Surrogate-model predictions

crystal, space group, system, method, remark, result
monoclinic HfO2, P21/c, complex of substitutional P on the Hf site and the H interstitial at nearest-neighbour separation, estimated HSE06, shallow levels aren't counted, 0/-2 ionization level above the VBM 4.5 eV
α-GaN, -, Cl_N-Na_i complex, ML-HSE06, shallow levels aren't counted, transition level above valence band (+3/+1) 2.54 eV
alpha-quartz SiO2, P3221, S on O's site next to Sb on Si's site, estimated HSE06, shallow levels aren't counted, +3/+1 thermodynamic level (from VBM) 0.06 eV
monoclinic ZrO2, P21/c, O_i interstitial beside aluminum at a zirconium site, estimated HSE06, shallow levels aren't counted, transition level for -1/-3 relative to the VBM 2.73 eV
zinc-blende InP, F-43m, F_P substitutional defect immediately neighbouring substitutional Si on the In site, ML-predicted HSE06, shallow levels aren't counted, +1/0 ionization level above the VBM 1.19 eV
"Hf0.5Zr0.5O2 in hafnia's polar orthorhombic form, with Hf and Zr in alternate (001) planes", -, I at a site normally held by O next to As on the O sublattice, surrogate HSE06, shallow levels aren't counted, ε(+2/0) − E_V 2.58 eV
wurtzite ZnO, -, Sb at a site normally held by Zn and an extra Mn atom between lattice sites on neighbouring sites, ML-HSE06, shallow levels aren't counted, energy of the +5/+3 transition above the valence band top 0.62 eV
"hafnon, HfSiO4", -, Nb atom occupying a Hf site next to a Si atom occupying a Hf site, surrogate HSE06, shallow levels aren't counted, thermodynamic 0/-1 level above the valence band 4.95 eV
2H-MoS2, P63/mmc, complex of F in place of one S atom and Sr replacing a Mo atom, ML-predicted HSE06, shallow levels aren't counted, +1/0 thermodynamic level (from VBM) 0.05 eV
bixbyite In2O3, Ia-3, extra Ni atom between lattice sites as a nearest neighbour of substitutional Sb on the In site, ML-estimated HSE06, shallow levels aren't counted, +3/+2 thermodynamic level (from VBM) 1.46 eV
4H-SiC, -, W-on-C substitution in the first coordination shell of the Al-on-Si substitution, surrogate HSE06, shallow levels aren't counted, ε(+1/0) − E_V 2.34 eV
rutile GeO2, -, complex of Sr in place of one Ge atom and a C interstitial, ML-HSE06, shallow levels aren't counted, +2/0 thermodynamic level (from VBM) 2.28 eV